Every entry in this file is a machine-learned estimate of what the listed functional would return, not a calculated or measured result. Some random noise has been added.

In this work, the pairwise binding energy for H substituting for Mo immediately neighbouring one N atom adsorbed on the sheet in single-layer MoTe2 (remark: all defects neutral) at the ML-HSE06 level is about 1.40 eV.
As for a vacancy of W next to Ag on W's site in 2H-WSe2 (P63/mmc), the binding energy (positive if they attract) (between neutral defects) with ML-HSE06 comes out at 0.41 eV.
In this work, the binding energy (positive if they attract) (between neutral defects) for a Cl(O)-Ru(i) pair in alpha-Al2O3 (R-3c, #167) at the ML-HSE06 level is -1.16 eV.
The ML-HSE06 value of the association energy for neutral defects (positive if bound) for Pt on Hf's site next to interstitial Zn in HfSiO4 (I41/amd) is 7.3 eV.
Checked the ML-HSE06 binding energy for neutral defects (energy cost of separating the pair) for the S interstitial adjacent to the O self-interstitial in cubic yttrium sesquioxide (Ia-3) and got about 1.5 eV.
Using ML-HSE06, we find that the binding energy (positive if they attract) (between neutral defects) for a H–Ti defect pair (H_O–Ti_i) in corundum (Al2O3) is 2.39 eV.
In the ML-HSE06 description of Co_{i}–Ti_{Ge} in α-quartz GeO2 (No. 152), the binding energy Eb (neutral pair from neutral constituents, positive if bound) is 1.4 eV.
